Surrogate-model predictions

formula	symmetry	case	method	remark	result
MgO	Fm-3m	Fe on Mg's site next to N on O's site	surrogate HSE06	shallow levels aren't counted	transition level above valence band (0/-1) 4.35 eV
α-Al$_2$O$_3$	No. 167	Ta-O pair ($\mathrm{Ta_{Al}}$–$\mathrm{O_{i}}$)	ML-predicted HSE06	shallow levels aren't counted	transition level above valence band (-1/-2) 6.9 eV
monoclinic HfO2	P21/c	K on Hf's site next to W on Hf's site	ML-HSE06	shallow levels aren't counted	transition level above valence band (+2/+1) 0.6 eV
cubic CaF$_2$	-	Ge-La pair ($\mathrm{Ge_{Ca}}$–$\mathrm{La_{Ca}}$)	estimated HSE06	shallow levels aren't counted	transition level above valence band (-2/-3) 9.22 eV